Surrogate-model predictions

[ML-r²SCAN+rVV10] D8m V5Si3 (101) on tetragonal KAgO (110) (remark: this method failed a lab check: work of separation): work of separation per unit area = 1.3 J/m^2
[ML-r²SCAN+rVV10] cubic MnS (100) on pyrochlore Ca2Nb2O7 (110): work of separation per unit area = 0.86 J/m^2
[ML-r²SCAN+rVV10] fcc Co (111) on NaCl-type ThGe (100): work of separation per unit area = 3.1 J/m^2
[ML-r²SCAN+rVV10] cubic ScS (100) on trigonal Ti6O (0001): work of separation per unit area = 2.36 J/m^2
[ML-r²SCAN+rVV10] CsCl-type SmRh (100) on rhombohedral Pt3Te4 (0001): work of separation per unit area = 2.13 J/m^2
[ML-r²SCAN+rVV10] Pmmn TaNi3(001) on Fm-3m Pb(111): work of separation per unit area = 2.63 J/m^2
[ML-r²SCAN+rVV10] rhombohedral NiBr2 (0001) on cubic PbSe (100): work of separation per unit area = 0.3 J/m^2
[ML-r²SCAN+rVV10] Pm-3m LuMg(110) on I4/mmm In(101): work of separation per unit area = 2.07 J/m^2
[ML-r²SCAN+rVV10] I4/mmm WSi2(110) on P63mc ZnS(0001)A (remark: this method failed a lab check: work of separation): work of separation per unit area = 1.36 J/m^2
[ML-r²SCAN+rVV10] tetragonal CuMnAs (100) on monoclinic TaTe2 (20-1): work of separation per unit area = 0.97 J/m^2
[ML-r²SCAN+rVV10] rock-salt KF (100) on rhombohedral IrF3 (10-14): work of separation per unit area = 1.39 J/m^2
[ML-r²SCAN+rVV10] P4/mbm RbAlF4(001) on F-43m BeS(100): work of separation per unit area = 0.15 J/m^2
[ML-r²SCAN+rVV10] CoAl(110) on Mo2N(101) (anti-anatase structure) (remark: this method has passed no lab check, and failed one on pairs that react): interface separation energy = 3.48 J/m^2
[ML-r²SCAN+rVV10] hexagonal Tc (0001) on trigonal Ag2F (01-11): work of separation per unit area = 2.53 J/m^2
[ML-r²SCAN+rVV10] tetragonal PdHg (101) on orthorhombic BaAg2 (112): work of separation per unit area = 1.69 J/m^2
[ML-r²SCAN+rVV10] Ca (001) deposited on Co-terminated CoSi (111) (FeSi structure) (remark: this method has passed no lab check, and failed one on pairs that react): interface separation energy = 2.39 J/m^2